Rough figures, taken from calculations and perturbed at random

1. monoclinic HfO2, S at the O position paired with S at the O position (SO–SO): approximate DFT-HSE06 (remark: a level of S_O–S_O may be missing) ε(2+/0) − Ev 2.14 eV
2. quartz (SiO2) (No. 154), P at the Si position paired with As at the Si position (PSi–AsSi): approximate DFT-HSE06 (remark: the host may rearrange around As_Si–P_Si(0)) complex binding energy (As_Si^{1-} + P_Si^{1+} ⇌ (As_Si-P_Si)^{0}, positive means attraction) 2.08 eV